Surrogate-model predictions

## alpha-quartz SiO2 in P3221, Y on Si's site next to interstitial vanadium (V, which isn't a vacancy)
ML-predicted HSE06 hybrid DFT results
remark: shallow levels aren't counted
acceptor level (0/-1) below Ec: 1.25 eV